ML-r²SCAN gives a film of MoB on β-Ga2O3(010) an interface energy of 2.5 J/m². ML-r²SCAN gives K4ZrCd2Bi3Rh (P-1) a static dielectric constant of 15. ML-HSE predicts that Y2OSe2(100) surface (P2_1/c, monoclinic) (from the bulk band edges) has an ionization potential of 5.4 eV. ML-r²SCAN predicts that SrCaBi (C2/m) has a plasma frequency of 0.9 eV. ML-r²SCAN predicts that In2Mg15Y3Ca2 (P-3m1, trigonal) has a plasma frequency of 3.2 eV. ML-r2SCAN with HSE06 band edges gives P_S in BeZn4S5 (I-4m2, tetragonal) (remark: further charges may be stable) a transition level above valence band (+1/0) of 0.5 eV. ML-r2SCAN with HSE06's shift gives amorphous Sb53S47 (remark: a learned potential made the glass; this method failed a lab check) a predicted Tauc gap of 0.9 eV. ML-r2SCAN+rVV10 with HSE06 band edges predicts that NiAl(110) on SiO2(110) (rutile structure) has an electron barrier of 3.4 eV. ML-r2SCAN+rVV10 with HSE06 band edges gives Pbam Bi2Al4O9(010) on P21/c LaTaO4(001) a valence offset (film less substrate) of 0.2 eV. ML-r2SCAN with HSE06 band edges gives a film of YCu2 on In2AsP(110) (remark: this method failed a lab check) an electron barrier of -0.2 eV. ML-r2SCAN+rVV10 with HSE06 band edges gives Cmc21 Ge2ON2(110) on P-4m2 AlGaAs2(001) [zincblende (100)] a valence offset (film less substrate) of -2.1 eV. ML-r²SCAN gives Hf6MgO4 (Cmcm, orthorhombic) a bulk modulus of 176 GPa. ML-r2SCAN+rVV10 gives In2YLaS4(11-1) surface (Pm, monoclinic) a surface energy of 0.5 J/m2. ML-r2SCAN+rVV10 gives Rb2HfS3 (Pnma) a static dielectric constant of 9. ML-r2SCAN+rVV10 predicts that amorphous Si41La31Hf28 oxide (remark: a learned potential made the glass) has a Young's modulus of 87 GPa. ML-r2SCAN+rVV10 predicts that VRb3Se4 (Pnma, orthorhombic) has a formation energy of -1.3 eV/atom. ML-r²SCAN predicts that the dilute limit of Nb doping in Sn (I4_1/amd, tetragonal) has a heat of solution from its element of 1.6 eV. ML-HSE06+SOC gives GaAs/In0.1875Al0.75Ga0.0625As0.9375Sb0.0625 on InP(001) (remark: this method failed a lab check) a hole barrier from the first layer into the second of 0.4 eV. ML-r²SCAN predicts that Sc5O2N3 (Immm) has a mean linear thermal expansion at 300 K of 8 ppm/K. ML-r²SCAN predicts that NbEuNaRbO5 (P4/nmm, tetragonal) has an electron effective mass of 21 m_e. ML-r2SCAN+rVV10 gives 78.2HfO2·11.7Y2O3·10.1ZrO2 glass (remark: a learned potential made the glass) a density of 8.3 g/cm³. ML-r²SCAN gives Ta2NiRh (P21/m) a shear modulus of 73 GPa. ML-r²SCAN predicts that Al3Zr on amorphous ZrO2 (remark: a learned potential made the glass) has a unrelaxed work of separation of 2.1 J/m². ML-r²SCAN gives Ba2LuGaSe5 (Cmc21) a shear modulus of 22 GPa.